Surrogate-model predictions

a ThIr₅(11-21)/NbSe₂(0001) junction was studied in ML-estimated r2SCAN+rVV10, where its ideal work of separation equals 2.23 J/m^2. Within ML-estimated r2SCAN+rVV10, a Nb₂₁S₈(100)/Nb₃Se₄(11-20) junction is found to have an ideal work of separation of 1.84 J/m^2. a Mo₂GaC(0001)/CsAu(110) junction was studied in ML-estimated r2SCAN+rVV10 (remark: this method failed a lab check: work of separation), where its ideal work of separation equals 1.32 J/m^2. Im-3m K(110) on P21/c Pt5Se4(001) was studied in ML-estimated r2SCAN+rVV10, where its ideal work of separation equals 1.32 J/m^2. Within ML-estimated r2SCAN+rVV10, a SrAg₅(10-10)/LuN(100) junction (remark: this method failed a lab check: work of separation) is found to have an ideal work of separation of 1.08 J/m^2. Within ML-estimated r2SCAN+rVV10, an AgAlSe₂(101)/AgInS₂(101) junction is found to have an ideal work of separation of 0.87 J/m^2. Fm-3m Co(111) on C2/c Cu6Sn5(110) was studied in ML-estimated r2SCAN+rVV10, where its ideal work of separation equals 2.69 J/m^2. Within ML-estimated r2SCAN+rVV10, a TaN(10-10) [P-6m2]/Nb₃B₂(100) junction is found to have an ideal work of separation of 3.16 J/m^2. Within ML-estimated r2SCAN+rVV10, P6/mmm YbSi2(10-11) on P21212 Pd7Se4(100) is found to have an ideal work of separation of 2.59 J/m^2. Within ML-estimated r2SCAN+rVV10, Sc(0001) on a WO₂(100) substrate (remark: this method has passed no lab check, and failed one on pairs that react) is found to have an ideal work of separation of 3.31 J/m^2. Within ML-estimated r2SCAN+rVV10, a LiTl(110)/Na₂Se(110) junction (remark: this method failed a lab check: work of separation) is found to have an ideal work of separation of 0.8 J/m^2. a NbB₂(10-11)/LaNi₂(111) junction was studied in ML-estimated r2SCAN+rVV10, where its ideal work of separation equals 2.86 J/m^2. a Sr(0001)/WB(001) junction was studied in ML-estimated r2SCAN+rVV10, where its ideal work of separation equals 2.24 J/m^2. Within ML-estimated r2SCAN+rVV10, a PdCoO₂(0001)/Nd₂O₃(0001) junction (remark: this method failed a lab check: work of separation) is found to have an ideal work of separation of 2.52 J/m^2. Within ML-estimated r2SCAN+rVV10, a Ta₄N₅(001)/CdUO₄(010) junction (remark: this method failed a lab check: work of separation) is found to have an ideal work of separation of 2.48 J/m^2. a TiN(100)/Ba₅Sb₄(100) junction was studied in ML-estimated r2SCAN+rVV10 (remark: this method failed a lab check: work of separation), where its ideal work of separation equals 0.79 J/m^2. Within ML-estimated r2SCAN+rVV10, P6/mmm ThNi2(0001) on P63/mmc Nb2GaC(0001) is found to have an ideal work of separation of 4.98 J/m^2. an A15 W(100)/HfSe₃(001) junction was studied in ML-estimated r2SCAN+rVV10 (remark: this method failed a lab check: work of separation), where its ideal work of separation equals 2.47 J/m^2. Within ML-estimated r2SCAN+rVV10, I4/mcm Ta5Ge3(101) on P63mc ZnO(11-20) (remark: this method failed a lab check: work of separation) is found to have an ideal work of separation of 2.47 J/m^2. Within ML-estimated r2SCAN+rVV10, a ScVO₄(100)/Nd₂O₂S(0001) junction is found to have an ideal work of separation of 1.04 J/m^2. a Ti₃SiC₂(0001)/ZnV₂O₆(10-1) junction was studied in ML-estimated r2SCAN+rVV10 (remark: this method failed a lab check: work of separation), where its ideal work of separation equals 4.59 J/m^2. Within ML-estimated r2SCAN+rVV10, a Fe(100)/PtAl(111) junction is found to have an ideal work of separation of 3.19 J/m^2. Within ML-estimated r2SCAN+rVV10, a Ti₂AlC(0001)/Sr₂B₂O₅(001) junction (remark: this method failed a lab check: work of separation) is found to have an ideal work of separation of 1.41 J/m^2. a HoRh(111)/AlTi₄N₃(0001) junction was studied in ML-estimated r2SCAN+rVV10, where its ideal work of separation equals 4.04 J/m^2. R-3m LiPb(11-20) on R-3c Ni3C(01-12) was studied in ML-estimated r2SCAN+rVV10, where its ideal work of separation equals 2.44 J/m^2. Immm V3B4(110) on Fm-3m Co(100) was studied in ML-estimated r2SCAN+rVV10, where its ideal work of separation equals 4.41 J/m^2. a Zr₂Ni(101)/HoS(100) junction was studied in ML-estimated r2SCAN+rVV10, where its ideal work of separation equals 1.92 J/m^2. Within ML-estimated r2SCAN+rVV10, I4/mmm TiH2(101) on P3221 SiO2(10-10) (remark: this method failed a lab check: work of separation) is found to have an ideal work of separation of 2.26 J/m^2. Within ML-estimated r2SCAN+rVV10, a Mo(100)/Pd₄S(001) junction is found to have an ideal work of separation of 4.75 J/m^2. Within ML-estimated r2SCAN+rVV10, P4/nmm BiOBr(001) on R-3m NaRhO2(10-14) is found to have an ideal work of separation of 0.5 J/m^2. Within ML-estimated r2SCAN+rVV10, Pm-3m HoTl(110) on Pm-3m NbRh3(111) is found to have an ideal work of separation of 3.5 J/m^2. a FePd(101)/V₅Si₃(110) junction was studied in ML-estimated r2SCAN+rVV10, where its ideal work of separation equals 4.07 J/m^2.